Estimates for ideal, clean interfaces

* orthorhombic CaBr<sub>2</sub>(010) on a cubic AlP(110) substrate: ML-estimated r2SCAN+rVV10 work of separation 0.43 J/m²
* Pnma SrHfO3(101) on Amm2 BaTiO3(100): ML-estimated r2SCAN+rVV10 work of separation 3.09 J/m²
* I4/m Hf5Te4(100) on Pm-3n Nb3Te(110): ML-estimated r2SCAN+rVV10 work of separation 2.6 J/m²
* R3m NiS(10-11) on Fm-3m NaBr(100): ML-estimated r2SCAN+rVV10 (remark: this method failed a lab check: work of separation) work of separation 0.25 J/m²